A fitted model's guesses for known or invented materials (not calculations):

At the ML-r2SCAN level, ZrPt9In2 (P4/mmm) shows a formation energy per atom of -0.68 eV/atom.